Machine-learning estimates, not calculations

formula  theory  remark  ideal work of separation [J/m²]
P63/mmc La(0001) on Fm-3m Rb2PtCl6(110)  ML-predicted r2SCAN+rVV10  this method failed a lab check: work of separation  2.5
Fm-3m Rb2PtCl6(110) on top of Fm-3m Na2Se(110)  ML-predicted r2SCAN+rVV10  -  0.33
P4_2/mnm MoO2(001) on top of Pca2_1 ZrO2(100)  ML-predicted r2SCAN+rVV10  this method failed a lab check: work of separation  3.11
C2/m Nb6C5(11-1) on top of P2_12_12_1 BaGeO3(001)  ML-predicted r2SCAN+rVV10  this method failed a lab check: work of separation  1.31